# Surrogate-model predictions for real and hypothetical materials (not calculations)

formula  space group  theory  result
rhombohedral Ga<sub>2</sub>BP<sub>3</sub>O<sub>12</sub>  R3m, rhombohedral  ML-r²SCANh  electronic dielectric constant 2.6
orthorhombic ordered Cd<sub>0.25</sub>Mg<sub>0.75</sub>Te  Pmn2<sub>1</sub>, orthorhombic  ML-HSEsol  electronic dielectric constant 5.4
orthorhombic BaCaMgAs<sub>2</sub>  Cmc2<sub>1</sub>, orthorhombic  ML-r²SCAN and r²SCAN+rVV10  electronic dielectric constant 8
monoclinic C<sub>3</sub>H<sub>5</sub>N<sub>7</sub>O<sub>5</sub>  P2<sub>1</sub>, monoclinic  ML-r²SCAN and r²SCAN+rVV10  electronic dielectric constant 2.9
Y2Al4O9  Pbam  ML-DFT-HSE06  electronic dielectric constant 3.2
triclinic C<sub>17</sub>H<sub>19</sub>ClO  P-1, triclinic  ML-DFT-HSE06  electronic dielectric constant 2.8
tetragonal AgCdZnSiTe<sub>4</sub>  I-4, tetragonal  ML-r²SCAN and r²SCAN+rVV10  electronic dielectric constant 9
rhombohedral Cu<sub>3</sub>ScS<sub>3</sub>  R-3, rhombohedral  ML-DFT-r2SCAN  clamped-ion permittivity ε<sub>∞</sub> computed with the r2SCAN functional 10
orthorhombic MgCo<sub>2</sub>O<sub>4</sub>  Pnma, orthorhombic  ML-DFT-HSE06  electronic dielectric constant 5.6
monoclinic ordered Sc<sub>0.125</sub>Ga<sub>0.875</sub>N  Cm, monoclinic  ML-DFT-r2SCAN  clamped-ion permittivity ε<sub>∞</sub> computed with the r2SCAN functional 5.6
orthorhombic FrCs<sub>2</sub>I<sub>2</sub>ClO<sub>12</sub>  Aea2, orthorhombic  ML-DFT-r2SCAN  electronic dielectric constant 2.7
triclinic Ca<sub>7</sub>Dy<sub>14</sub>ZrPdO<sub>32</sub>  P-1, triclinic  ML-DFT-r2SCAN  electronic dielectric constant 4.0
monoclinic CsMnSe  Cm, monoclinic  ML-r²SCAN+rVV10 and HSE06  electronic dielectric constant 4.5
triclinic Sr<sub>3</sub>CaTa<sub>12</sub>O<sub>32</sub>  P-1, triclinic  ML-r²SCAN+U and HSE06  electronic dielectric constant 5.0
triclinic Mn<sub>4</sub>V<sub>6</sub>Ge<sub>15</sub>O<sub>43</sub>  P1, triclinic  ML-r²SCAN+U and HSE06  electronic dielectric constant 4.0
rhombohedral Rb<sub>3</sub>Sc<sub>3</sub>NpS<sub>8</sub>  R-3m, rhombohedral  ML-DFT-HSE06  electronic dielectric constant 4.6
rhombohedral LaTbTa<sub>2</sub>O<sub>8</sub>  R3, rhombohedral  ML-DFT-r2SCAN  clamped-ion permittivity ε<sub>∞</sub> computed with the r2SCAN functional 4.6
K2Ni3Se4  Fddd  ML-DFT-r2SCAN  electronic dielectric constant 7.5
monoclinic CeUO<sub>5</sub>  C2/c, monoclinic  ML-DFT-HSE06  electronic dielectric constant 4.8
hexagonal SrErAl<sub>3</sub>SiO<sub>3</sub>N<sub>4</sub>  P6<sub>3</sub>mc, hexagonal  ML-r²SCANh  electronic dielectric constant 3.9
orthorhombic LaLuSc<sub>2</sub>Se<sub>6</sub>  Pmc2<sub>1</sub>, orthorhombic  ML-DFT-r2SCAN  clamped-ion permittivity ε<sub>∞</sub> computed with the r2SCAN functional 9
monoclinic Sr<sub>4</sub>AgTa<sub>3</sub>O<sub>12</sub>  P2<sub>1</sub>/c, monoclinic  ML-DFT-HSE06  electronic dielectric constant 4.1
monoclinic PbHfS<sub>3</sub>  C2/c, monoclinic  ML-r²SCAN and r²SCAN+rVV10  electronic dielectric constant 8
cubic ordered InSb<sub>0.5</sub>P<sub>0.5</sub>  I-43m, cubic  ML-r²SCAN and r²SCAN+rVV10  electronic dielectric constant 13
orthorhombic Sr<sub>5</sub>Ga<sub>6</sub>O<sub>14</sub>  Cmc2<sub>1</sub>, orthorhombic  ML-DFT-r2SCAN  electronic dielectric constant 3.2
CeNpS4  R3  ML-DFT-r2SCAN  electronic dielectric constant 11
Lu3AsS3  Pm-3m  ML-DFT-HSE06  electronic dielectric constant 7.7
trigonal Na<sub>3</sub>Fe(CO<sub>3</sub>)(NbO<sub>4</sub>)  P3<sub>1</sub>21, trigonal  ML-DFT-HSE06  electronic dielectric constant 3.0
Ag2Cr3Hf4Ge3O24  P1  ML-DFT-r2SCAN  electronic dielectric constant 4.1
Li3YI6  C2  ML-r²SCAN and r²SCAN+rVV10  electronic dielectric constant 4.0
YMg3TlGa26As30  P21/m  ML-DFT-HSE06  electronic dielectric constant 11
rhombohedral RbNiVO<sub>4</sub>  R-3, rhombohedral  ML-r²SCAN+U and HSE06  electronic dielectric constant 3.4